Machine-learning estimates, not calculations

## low quartz (silicon dioxide), Hf_Si–Be_Si
ML-HSE results
binding energy (positive if they attract) (between neutral defects): 1.21 eV

## antiferrodistortive strontium titanium oxide, Zn_Ti–Ga_O
ML-predicted HSE results
remark: shallow levels aren't counted
transition level above valence band (-2/-3): 2.72 eV

## C [Fd-3m], Ga on C's site next to interstitial Cr
estimated HSE results
remark: shallow levels aren't counted
transition level above valence band (0/-1): 4.81 eV

## 2H-molybdenum(IV) sulfide [#194], Re_Mo–B_Mo
ML-HSE results
remark: shallow levels aren't counted
transition level above valence band (0/-1): 0.22 eV

## hexagonal La2O3 [P-3m1], C on O's site next to In on La's site
ML-predicted HSE results
binding energy (positive if they attract) (C_O(+2) + In_La(0) → C_O–In_La(+2)): 1.36 eV

## CuAu-I ordered InGaAs2 [P-4m2], B on Ga's site next to interstitial H, an ordered alloy
ML-HSE results
binding energy (positive if they attract) (Fermi level at the conduction band's bottom): 0.35 eV

## zinc-blende ZnS, Y_Zn–Ti_Zn
surrogate HSE results
binding energy (positive if they attract) (Ti_Zn(0) + Y_Zn(+1) → Ti_Zn–Y_Zn(+1)): 0.27 eV

## 4H-silicon carbide, diffusion of silicon-site bismuth via silicon vacancies, net charge 0
ML-predicted r²SCAN results
migration barrier: 5.28 eV

## bixbyite indium sesquioxide, Cuᵢ–Mn_In
ML-predicted HSE results
remark: shallow levels aren't counted
transition level above valence band (+3/+2): 0.61 eV

## β-silicon nitride [#176], Y_Si–Li_Si
ML-estimated HSE results
binding energy (positive if they attract) (Li_Si(-1) + Y_Si(-1) → Li_Si–Y_Si(-2)): 0.53 eV

## ZrO2 [P21/c], Zn migration by the interstitial mechanism, monoclinic, charge +2
surrogate r²SCAN results
migration barrier: 2.22 eV

## garnet Y₃Al₅O₁₂, interstitial tellurium (Teᵢ) diffusion, doubly positive
ML-predicted HSE results
migration barrier: 1.17 eV

## c-silicon, P_Si–Ag_Si
ML-predicted HSE results
remark: shallow levels aren't counted
transition level above valence band (+1/0): 0.31 eV

## wurtzite zinc(II) oxide [#186], Znᵢ–V_O
estimated HSE results
binding energy (positive if they attract) (Fermi level at mid-gap): 0.13 eV

## InGaZnO4 [P2/m], Ta on In's site next to W on In's site, an ordered alloy
estimated HSE results
binding energy (positive if they attract) (between neutral defects): -0.4 eV

## polar orthorhombic hafnium dioxide, interstitial palladium (Pdᵢ) diffusion, doubly positive
ML-predicted r²SCAN results
migration barrier: 2.23 eV

## cassiterite (stannic oxide), Sb_Sn–P_O
estimated HSE results
binding energy (positive if they attract) (P_O(+3) + Sb_Sn(+1) → P_O–Sb_Sn(+4)): -0.82 eV

## cubic BAs [F-43m], As on B's site next to interstitial F
ML-predicted HSE results
binding energy (positive if they attract) (between neutral defects): 2.1 eV

## MgO [Fm-3m], I on O's site next to Sr on Mg's site
estimated HSE results
binding energy (positive if they attract) (I_O(+3) + Sr_Mg(0) → I_O–Sr_Mg(+3)): 0.57 eV

## zinc-blende gallium antimonide, interstitial zirconium (Zrᵢ) diffusion, net charge +4
ML-HSE results
migration barrier: 1.75 eV

## α-quartz germanium oxide, Ti_Ge–Mg_Ge
surrogate HSE results
remark: shallow levels aren't counted
transition level above valence band (+1/0): 0.94 eV

## zinc-blende InP [F-43m], As on In's site next to C on P's site
ML-estimated HSE results
binding energy (positive if they attract) (between neutral defects): 1.49 eV

## zinc-blende gallium(III) arsenide, Naᵢ–Nᵢ
surrogate HSE results
binding energy (positive if they attract) (N_i(-1) + Na_i(+1) → N_i–Na_i(0)): 0.82 eV

## rhombohedral yttrium oxyfluoride, interstitial hafnium (Hfᵢ) diffusion, doubly positive
ML-r²SCAN results
migration barrier: 1.95 eV